{"compound": "crystalline YZrN2 on amorphous HfO2 with 7 O/nm² between them", "method": "ML-r²SCAN", "remark": "a learned potential made the glass; this method failed a lab check", "effective workfunction Φ_eff [eV]": 3.65}
{"compound": "OsRu on amorphous ZrO2", "method": "ML-r²SCAN", "remark": "a learned potential made the glass; this method failed a lab check", "effective workfunction Φ_eff [eV]": 4.51}
{"compound": "largely disordered Sc3Os electrode on amorphous ZrO2", "method": "ML-r²SCAN", "remark": "a learned potential made the glass; this method failed a lab check", "effective workfunction Φ_eff [eV]": 3.51}
{"compound": "PbTa on amorphous SiO2", "method": "ML-r²SCAN", "remark": "a learned potential made the glass; this method failed a lab check", "effective workfunction Φ_eff [eV]": 4.12}
{"compound": "crystalline ReC electrode on amorphous Al2O3", "method": "ML-r²SCAN", "remark": "a learned potential made the glass; this method failed a lab check", "effective workfunction Φ_eff [eV]": 4.35}
{"compound": "RhLa electrode on amorphous HfO2", "method": "ML-r²SCAN", "remark": "a learned potential made the glass; this method failed a lab check", "effective workfunction Φ_eff [eV]": 3.39}
{"compound": "Bi3Ni electrode on amorphous HfO2", "method": "ML-r²SCAN", "remark": "a learned potential made the glass; this method failed a lab check", "effective workfunction Φ_eff [eV]": 4.43}
{"compound": "Hf3Mo electrode on amorphous HfO2", "method": "ML-r²SCAN", "remark": "a learned potential made the glass; this method failed a lab check", "effective workfunction Φ_eff [eV]": 3.50}
{"compound": "crystalline TaZr electrode on amorphous ZrO2, with 7 O/nm² at the interface", "method": "ML-r²SCAN", "remark": "a learned potential made the glass; this method failed a lab check", "effective workfunction Φ_eff [eV]": 3.61}
{"compound": "crystalline HfWC2 electrode on amorphous HfSiO4, with 2 O/nm² at the interface", "method": "ML-r²SCAN", "remark": "a learned potential made the glass; this method failed a lab check", "effective workfunction Φ_eff [eV]": 5.01}
{"compound": "crystalline Mo3SrC4 on amorphous HfSiO4", "method": "ML-r²SCAN", "remark": "a learned potential made the glass; this method failed a lab check", "effective workfunction Φ_eff [eV]": 3.88}
{"compound": "Os3Al electrode on amorphous Al2O3, with 7 O/nm² at the interface", "method": "ML-r²SCAN", "remark": "a learned potential made the glass; this method failed a lab check", "effective workfunction Φ_eff [eV]": 4.95}